Approximate values: calculated results with some random noise added.

Using approximate r2SCAN+rVV10 with HSE06 band edges, we find that the valence band offset (Xe relative to SiSe2) for Xe(110)/SiSe2(010) is about -2.19 eV.
Approximate HSE06 predicts the migration energy barrier along the [0 1 0] direction for diffusion of interstitial Zn in orthorhombic YF3 (q = +2) to be about 1.35 eV.
If you need the pairing energy (EF = Ev + Eg/2, isolated defects minus complex) for the (F_O–B_Be) defect complex in wurtzite BeO (P6_3mc) (remark: B_Be–F_O can rearrange into a lower defect), approximate HSE06 gives -0.61 eV.
Within approximate r2SCAN, the ΔE_seg (deepest site) for Br solute in Ag at 650 K comes to -0.56 eV.
Note on the (H_i–Sn_Hf) defect complex in monoclinic HfO2: pairing energy ((Sn_Hf–H_i)^{•} from Sn_Hf^{×} + H_i^{•}, isolated defects minus complex) with approximate r2SCAN is about -0.23 eV.
Here the 3D migration energy Em (upper bound) for diffusion of interstitial Ar in monoclinic ZrO2 (q = 0) is given by approximate r2SCAN as about 2.6 eV.
The approximate HSE06 pairing energy (EF = Ev + Eg/2, isolated defects minus complex) for As on Te's site next to P on Te's site in zinc-blende CdTe (F-43m) is 0.2 eV.
